Machine-learned estimates follow: all values approximate what the named method would give, and none is a calculation or measurement. Some random noise has been added.

In this work, the neutral complex binding energy for Sb occupying one As site as a nearest neighbour of one N atom in place of a host As atom in BAs (F-43m) at the ML-HSE06 level is 1.31 eV.
For an interstitial Ti atom at the buried interface of Lu5Si3-covered Si(001) (remark: an idealized interface), the ML-r2SCAN energy of segregation (dopant at the optimal interface site minus dopant in the semiconductor) is -2.4 eV.
If ML-r2SCAN is used for In(101) deposited over Mg at a dose of 1.0e15 cm^-2 on Al-ended 211 MAX-type Ti2AlN(0001) (remark: not checked against measurements), the resulting relaxed separation work is about 1.1 J/m2.
We consider In occupying one Hf site and substitutional Fe on the Hf site in adjacent positions in the HfZrO4 lattice, for which the ML-HSE06 neutral binding energy (referenced to the two isolated neutral defects, positive if pairing is favoured) is about 0.9 eV.
Note that the ML-HSE06 binding energy (separated minus paired, all defects neutral) for the Ag interstitial adjacent to C occupying one Si site in SiGe (F-43m) is about 0.1 eV.
System: one Ru atom in an interstitial position directly beside an extra Ru atom between lattice sites in SiGe (F-43m); functional: ML-HSE06; pair binding energy (energy of the isolated neutral defects minus that of the neutral pair): 1.3 eV.
For a single H atom replacing Ge as a nearest neighbour of the Cr interstitial in SiGe, ordered as zinc blende (the real alloy is random), the defect binding energy (pair and separate parts all uncharged, positive means bound) expected from ML-HSE06 is about 2.3 eV.
The ML-r2SCAN work of separation for the interface between Ta(110) and molybdenum disilicide-type MoSi2(001) containing 6.5e14 Zr atoms per square centimetre (remark: not checked against measurements) is 3.0 J/m².
Property: work of separation (relaxed separated slabs minus the joined interface, per unit area, with the impurity on its preferred side); system: an interface holding C at 0.89 monolayer coverage between Ag(001) and rock salt-type TiC(001) (remark: not checked against measurements); ML-r2SCAN value: about 1.4 J/m².
